| crystal | space group | theory | plasma frequency [eV] |
|---|---|---|---|
| Sr$_{3}$Pt$_{3}$Al$_{8}$ | C2/m | ML-DFT-r2SCAN | 3.32 |